Estimated by a model fitted to DFT

α-quartz SiO2, nearest-neighbour configuration of a vacancy on the O sublattice and Sn occupying one Si site by ML-predicted HSE06 (remark: shallow levels aren't counted) -> transition level below conduction band (0/-1) 1.55 eV
wurtzite GaN, Ti occupying one Ga site adjacent to the Cl-on-N substitution by surrogate HSE06 (remark: shallow levels aren't counted) -> E_C − ε(+2/0) 0.21 eV
silicon, Ag_Si-O_i pair by ML-predicted HSE06 (remark: shallow levels aren't counted) -> +1/0 level below the conduction band minimum 0.84 eV
θ-Al2O3, F_O substitutional defect in the first coordination shell of a single Zr atom replacing Al by surrogate HSE06 (remark: shallow levels aren't counted) -> distance of the +2/+1 level below the conduction band 2.06 eV
zinc-blende GaAs, Li in place of one Ga atom next to N in place of one As atom by ML-HSE06 (remark: shallow levels aren't counted) -> 0/-1 transition level relative to the CBM (downward) 1.29 eV
cuprite Cu2O, In on Cu's site next to interstitial Ni by ML-predicted HSE06 (remark: shallow levels aren't counted) -> transition level below conduction band (+1/0) 0.87 eV
2H-WSe2, Li_W-Cr_i pair by ML-estimated HSE06 (remark: shallow levels aren't counted) -> depth of the +1/0 level below the CBM 1.28 eV
polar orthorhombic HfO2, C_Hf-Li_Hf complex by ML-estimated HSE06 (remark: shallow levels aren't counted) -> transition level below conduction band (-5/-7) 0.52 eV
3C-SiC [F-43m], complex of a cobalt atom at an interstitial site and an extra, interstitial fluorine atom by ML-HSE06 (remark: shallow levels aren't counted) -> +1/0 transition level relative to the CBM (downward) 0.95 eV
bixbyite yttrium sesquioxide, vanadium in an interstitial position complexed with a P dopant on an O site by surrogate HSE06 (remark: shallow levels aren't counted) -> transition level below conduction band (+8/+6) 4.46 eV
InGaZnO4 [P2/m], V_Ga-O_i complex, an ordered alloy by surrogate HSE06 (remark: shallow levels aren't counted) -> charge transition level (+2/+1) below the conduction band minimum 2.48 eV
cubic Sc2O3, Mg_Sc-Te_O complex by ML-HSE06 (remark: shallow levels aren't counted) -> distance of the +4/+3 level below the conduction band 5.6 eV
wurtzite AlN [P63mc], As on the N sublattice and Mo on the Al sublattice side by side by ML-predicted HSE06 (remark: shallow levels aren't counted) -> transition level below conduction band (+2/+1) 3.62 eV
antiferrodistortive SrTiO3, first-neighbour pair formed by Fe substituting for Ti and Zn substituting for Sr by estimated HSE06 (remark: shallow levels aren't counted) -> ε(0/-1) measured down from the conduction band edge 2.49 eV
zinc-blende SiGe, Fe_Ge-Ni_i complex, an ordered alloy by estimated HSE06 (remark: shallow levels aren't counted) -> depth of the +1/0 level below the CBM 0.92 eV
β-Ga2O3, complex of Si at a Ga site and a Ni_i interstitial by ML-estimated HSE06 (remark: shallow levels aren't counted) -> depth of the +2/+1 level below the CBM 1.35 eV